Output of a DFT surrogate (not first-principles results):

CoAl(110) on CaF2(110) (fluorite structure) by ML-r2SCAN+rVV10 (remark: this method failed a lab check) -> ideal work of separation (W_sep) 0.53 J m⁻²